{"compound": "LaBe4Ga", "space_group": "F-43m", "system": "(110) surface", "method": "ML-r²SCAN", "surface energy σ [J/m²]": 0.9}
{"compound": "CdAlGeAs₃", "space_group": "No. 9", "system": "(110) slab", "method": "ML-r²SCAN", "surface energy σ [J/m²]": 0.6}